Surrogate-model predictions

ML-HSE06 hybrid DFT predicts that a C–Sr defect pair (C_O–Sr_Ti) in anatase titania [I4_1/amd, No. 141] (remark: shallow levels aren't counted) has a transition level above valence band (+2/0) of 3.27 eV.